Estimates from a network trained on simulations for known or invented materials (not calculations).

[ML-HSE06] rhombohedral Nb2Au3Cu3Se8 (R3m): energy of formation = -0.5 eV/atom
[ML-r2SCAN] orthorhombic RuHf3N(110) surface (Cmcm): surface energy = 2.2 J/m2
[ML-r2SCAN] K3Ca9Yb2Pb9Cl43 (R3m): bulk modulus = 21 GPa
[ML-r2SCAN] rhombohedral Ru2PdZnNbZr5 (R-3m): energy of formation = -0.4 eV/atom
[an ML model of a dielectric-dependent hybrid+SOC] interface of Sr0.5Pb0.5Zr0.75Ti0.25O3 with PbZrO3, coherently strained to (001)-oriented SrHf0.75Ti0.25O3 (remark: this method failed a lab check): electron barrier from the first layer into the second = -0.1 eV
[ML-r2SCAN] Ta6S (C2/m), (11-1) surface: surface energy = 2.3 J/m2
[ML-PBEsol] rhombohedral Mn7ZrSe10 (R-3m): bulk modulus = 67 GPa
[ML-r2SCAN] monoclinic Hg4SiO4 (C2/c), neutral vacant O site (Vac(O)), O-rich chemical potentials: defect formation energy = 2.8 eV
[ML-r2SCAN] monoclinic ZnCa11C24 (Pm): mean lattice thermal conductivity with one isotope of each element at 300 K by the Boltzmann equation in r2SCAN = 3.1 W/(m K)
[ML-r2SCAN+rVV10] MgBi2S4 bilayer (remark: this method failed a lab check): work of separation = 0.30 J/m²
[ML-r2SCAN+rVV10] a-Ta2O5-HfO2 (molar ratio 72.4:27.6) (remark: a learned potential made the glass): Young's modulus = 98 GPa
[ML-r2SCAN] TaNb3Mo2O14 (Imm2), (100) surface: surface energy = 0.9 J/m2
[ML-r2SCAN+rVV10] orthorhombic CsAsSe2(111) surface (Pbca): surface energy = 0.3 J/m2
[ML-DD-RSH-CAM] cubic NbCu3S4 (P-43m), W atom occupying a Nb lattice site (W(Nb)) (remark: further charges may be stable): transition level above valence band (+1/0) = 2.0 eV
[ML-r2SCAN] orthorhombic GaLaTe2 (Pmc2_1): phonon-limited resistivity at 300 K = 86 μΩ cm
[ML-DD-RSH-CAM] La4Si2O7S3 (I41/amd), S vacancy (remark: further charges may be stable): transition level above valence band (+1/0) = 3.9 eV